Machine-learning estimates, not calculations

estimated r2SCAN+rVV10 predicts that cubic YIr2(100)/CsCl-type ThTe(110) has a work of separation of 3.1 J m-2. estimated r2SCAN+rVV10 predicts that P-3m1 ZrTe2(0001) on C2/m Y2Si2O7(110) (remark: this method failed a lab check: work of separation) has a work of separation of 0.4 J m-2. estimated r2SCAN+rVV10 gives TiN(001) on OsO2(101) (rutile structure) (remark: this method has passed no lab check, and failed one on pairs that react) a work of separation of 2.6 J m-2. estimated r2SCAN+rVV10 predicts that monoclinic TaAs2(20-1)/hexagonal VB2(10-11) has a work of separation of 2.2 J m-2.